# Predictions of a model fitted to DFT (not simulated directly)

The (110) surface of BaAu2BiP (P21/m) was studied in ML-r2SCAN+rVV10, where its E_vac − E_F equals 3.58 eV. Within ML-r2SCAN and r2SCAN+rVV10, VScTe₂O₈ (P2₁/c, #14) is found to have a static ε_r of 14.5. Within ML-r²SCAN, SiNi₂Rh₇ (P2/m, #10) is found to have a predicted bandgap energy of 0.00 eV. Within an ML model of the study of adsorption in HSE06 (starting from r2SCAN+rVV10's structures), the (213̄7) face of Au₃₁KS₁₆ (R3̄m, #166) is found to have a HSE06-calculated oxygen adsorption energy ΔE_O of 1.98 eV.